Output of a DFT surrogate for materials that may not exist

CsPb(BI4)S2 (P-4m2); ML-DFT-r2SCAN; E_f: -0.6 eV per atom
YH2/AlGaAs2(001) contact; ML-r2SCAN with HSE06 band edges (remark: this method failed a lab check); n-SBH: 0.6 eV